## amorphous SiO2/HfO2 with an oxide layer of 75% Ho and 25% Ca
ML-r2SCAN results
remark: a learned potential made the glass; this method failed a lab check; the HfO2 is largely crystalline
threshold-voltage change (ΔVTH): -0.503 V

## amorphous SiO2/HfO2 with an oxide layer of 75% Sm and 25% Sc
ML-r2SCAN results
remark: a learned potential made the glass; this method failed a lab check; the HfO2 is largely crystalline
threshold-voltage change (ΔVTH): -0.424 V

## a-SiO2/(Gd,Hg)Ox/a-HfO2 (Gd:Hg = 75:25 in the interlayer)
ML-r2SCAN results
remark: a learned potential made the glass; this method failed a lab check; the HfO2 is largely crystalline
threshold-voltage change (ΔVTH): -0.687 V

## amorphous SiO2/HfO2 with an oxide layer of 50% Ce and 50% Nb, at 10.9×10¹⁴ cations/cm²
ML-r2SCAN results
remark: a learned potential made the glass; this method failed a lab check; the HfO2 is largely crystalline
threshold-voltage change (ΔVTH): -0.437 V

## amorphous SiO2/HfO2 with an oxide layer of 75% Eu and 25% B
ML-r2SCAN results
remark: a learned potential made the glass; this method failed a lab check; the HfO2 is largely crystalline
threshold-voltage change (ΔVTH): -0.380 V

## a-SiO2/(Ba,Ca)Ox/a-HfO2 (Ba:Ca = 75:25 in the interlayer)
ML-r2SCAN results
remark: a learned potential made the glass; this method failed a lab check; the HfO2 is largely crystalline
threshold-voltage change (ΔVTH): -1.278 V

## a-SiO2/(Ra,Po)Ox/a-HfO2 (Ra:Po = 75:25 in the interlayer)
ML-r2SCAN results
remark: a learned potential made the glass; this method failed a lab check; the HfO2 is largely crystalline
threshold-voltage change (ΔVTH): -1.387 V

## a-SiO2/(W,Zr)Ox/a-HfO2 (W:Zr = 75:25 in the interlayer)
ML-r2SCAN results
remark: a learned potential made the glass; this method failed a lab check; the HfO2 is largely crystalline
threshold-voltage change (ΔVTH): -0.177 V

## amorphous SiO2/HfO2 with an oxide layer of 75% Ta and 25% Pr
ML-r2SCAN results
remark: a learned potential made the glass; this method failed a lab check; the HfO2 is largely crystalline
threshold-voltage change (ΔVTH): -0.241 V

## a-SiO2/(Eu,Y)Ox/a-HfO2 (Eu:Y = 75:25 in the interlayer)
ML-r2SCAN results
remark: a learned potential made the glass; this method failed a lab check; the HfO2 is largely crystalline
threshold-voltage change (ΔVTH): -0.404 V

## a-SiO2/(Ac,P)Ox/a-HfO2 (Ac:P = 75:25 in the interlayer)
ML-r2SCAN results
remark: a learned potential made the glass; this method failed a lab check; the HfO2 is largely crystalline
threshold-voltage change (ΔVTH): -0.564 V

## a-SiO2/(Mo,Y)Ox/a-HfO2 (Mo:Y = 75:25 in the interlayer)
ML-r2SCAN results
remark: a learned potential made the glass; this method failed a lab check; the HfO2 is largely crystalline
threshold-voltage change (ΔVTH): -0.256 V

## amorphous SiO2/HfO2 with an oxide layer of 75% Ac and 25% Ce
ML-r2SCAN results
remark: a learned potential made the glass; this method failed a lab check; the HfO2 is largely crystalline
threshold-voltage change (ΔVTH): -0.563 V

## amorphous SiO2/HfO2 with an oxide layer of 50% Ba and 50% La, at 3.6×10¹⁴ cations/cm²
ML-r2SCAN results
remark: a learned potential made the glass; this method failed a lab check; the HfO2 is largely crystalline
threshold-voltage change (ΔVTH): -1.063 V

## a-SiO2/(Ce,Ti)Ox/a-HfO2 (Ce:Ti = 75:25 in the interlayer)
ML-r2SCAN results
remark: a learned potential made the glass; this method failed a lab check; the HfO2 is largely crystalline
threshold-voltage change (ΔVTH): -0.449 V

## a-SiO2/(V,In)Ox/a-HfO2 (V:In = 75:25 in the interlayer)
ML-r2SCAN results
remark: a learned potential made the glass; this method failed a lab check; the HfO2 is largely crystalline
threshold-voltage change (ΔVTH): -0.179 V

## a-SiO2/(Bi,Po)Ox/a-HfO2 (Bi:Po = 75:25 in the interlayer)
ML-r2SCAN results
remark: a learned potential made the glass; this method failed a lab check; the HfO2 is largely crystalline
threshold-voltage change (ΔVTH): -0.804 V

## amorphous SiO2/HfO2 with an oxide layer of 75% P and 25% Nd
ML-r2SCAN results
remark: a learned potential made the glass; this method failed a lab check; the HfO2 is largely crystalline
threshold-voltage change (ΔVTH): -0.495 V

## a-SiO2/(Ca,Ti)Ox/a-HfO2 (Ca:Ti = 50:50 in the interlayer)
ML-r2SCAN results
remark: a learned potential made the glass; this method failed a lab check; the HfO2 is largely crystalline
threshold-voltage change (ΔVTH): -0.442 V

## a-SiO2/(V,Rb)Ox/a-HfO2 (V:Rb = 75:25 in the interlayer)
ML-r2SCAN results
remark: a learned potential made the glass; this method failed a lab check; the HfO2 is largely crystalline
threshold-voltage change (ΔVTH): -0.885 V

## a-SiO2/(Ba,Sr)Ox/a-HfO2 (Ba:Sr = 75:25 in the interlayer)
ML-r2SCAN results
remark: a learned potential made the glass; this method failed a lab check; the HfO2 is largely crystalline
threshold-voltage change (ΔVTH): -1.325 V

## a-SiO2/(Ac,Ag)Ox/a-HfO2 (Ac:Ag = 75:25 in the interlayer)
ML-r2SCAN results
remark: a learned potential made the glass; this method failed a lab check; the HfO2 is largely crystalline
threshold-voltage change (ΔVTH): -0.802 V

## amorphous SiO2/HfO2 with an oxide layer of 75% La and 25% Nb
ML-r2SCAN results
remark: a learned potential made the glass; this method failed a lab check; the HfO2 is largely crystalline
threshold-voltage change (ΔVTH): -0.504 V

## a-SiO2/(Te,Mo)Ox/a-HfO2 (Te:Mo = 50:50 in the interlayer)
ML-r2SCAN results
remark: a learned potential made the glass; this method failed a lab check; the HfO2 is largely crystalline
threshold-voltage change (ΔVTH): -0.669 V